Estimates for ideal, clean interfaces

Compound, Theory, Remark, Work of separation [J/m²]
rocksaline MgMoN2(0001) covered by cubic La(111), ML-r²SCAN+rVV10, this method failed a lab check: work of separation, 2.28
Im-3m W(100) on R-3m PtCoO2(0001), ML-r²SCAN+rVV10, -, 7.07
α-Pt2Si(101) covered by cubic Ni3Ge(100), ML-r²SCAN+rVV10, -, 3.8
cubic HoTe(100) covered by tetragonal HfSiS(001), ML-r²SCAN+rVV10, -, 0.66
rutile CoF2(101) covered by hexagonal Pd2Ge(11-21), ML-r²SCAN+rVV10, this method failed a lab check: work of separation, 0.76
monoclinic Y2Si2O7(010) covered by trigonal CaO2H2(0001), ML-r²SCAN+rVV10, -, 1.13
P63/mmc Hf(0001) on P4/nmm LaSF(001), ML-r²SCAN+rVV10, this method failed a lab check: work of separation, 2.08
trigonal AlPO4(10-10) covered by tetragonal TiAl3(112), ML-r²SCAN+rVV10, this method failed a lab check: work of separation, 0.71
Td-WTe2(001) covered by cubic LaMg(111), ML-r²SCAN+rVV10, -, 1.28
NiAl(110) on TaN-ended Ta2N(−12−11) (ε-Fe2N structure), ML-r²SCAN+rVV10, "this method has passed no lab check, and failed one on pairs that react", 3.43
I41md NbAs(001) on I-42m Cu2ZnGeSe4(103), ML-r²SCAN+rVV10, this method failed a lab check: work of separation, 2.57
P4/nmm PrOCl(001) on C2/m Al2O3(100), ML-r²SCAN+rVV10, -, 0.34
Zn(0001)/antifluorite-structured Na2O(111) stack, ML-r²SCAN+rVV10, this method failed a lab check: a work of adhesion's change between two substrates, 0.64
C15 HfMo2(111) covered by bcc Ta(111), ML-r²SCAN+rVV10, -, 5.47
tetragonal TiAl(110) covered by orthorhombic Ir3Si4(100), ML-r²SCAN+rVV10, -, 3.52
cubic ScS(100) covered by B2 YAg(110), ML-r²SCAN+rVV10, -, 1.17
orthorhombic Sr3Sn2O7(100) covered by antiperovskite Ti3InN(100), ML-r²SCAN+rVV10, this method failed a lab check: work of separation, 1.57
WC-type ZrTe(10-10) covered by tetragonal Zr2Ni(110), ML-r²SCAN+rVV10, -, 2.13
Fd-3m LuIr2(100) on Ibam Ba2ZnBi2(010), ML-r²SCAN+rVV10, this method failed a lab check: work of separation, 2.02
trigonal MgO2H2(0001) covered by hexagonal Pd2Si(0001), ML-r²SCAN+rVV10, this method failed a lab check: work of separation, 0.59
fcc Cu(110) covered by cubic TiIr3(111), ML-r²SCAN+rVV10, -, 3.65
wurtz-stannite Cu2ZnSiS4(110) covered by B2 TiRe(100), ML-r²SCAN+rVV10, this method failed a lab check: work of separation, 2.22
cubic Ba2MgWO6(110) covered by tetragonal SnO2(100), ML-r²SCAN+rVV10, -, 1.45
hexagonal Re(0001) covered by orthorhombic ZrSi(001), ML-r²SCAN+rVV10, -, 4.19
tetragonal Sr2ZnN2(001) covered by cubic Fe(110), ML-r²SCAN+rVV10, this method failed a lab check: work of separation, 1
Pm-3m BaZrO3(100) on F-43m AlAs(100), ML-r²SCAN+rVV10, -, 1.79
orthorhombic AlTaO4(010) covered by rhombohedral AgScO2(01-12), ML-r²SCAN+rVV10, -, 1.64
Pnma PtSi(011) on Fm-3m PaAs(100), ML-r²SCAN+rVV10, -, 2.03
I4/mmm TiH2(112) on Pmmn Cu3Al(100), ML-r²SCAN+rVV10, -, 2.18
tetragonal AlInAs2(100) [zincblende (110)] covered by cubic PtAl(110), ML-r²SCAN+rVV10, this method failed a lab check: work of separation, 1.84
I-42m V3S(100) on F-43m BP(110), ML-r²SCAN+rVV10, this method failed a lab check: work of separation, 3.09
Fm-3m LaS(100) on Im-3m V(100), ML-r²SCAN+rVV10, -, 1.98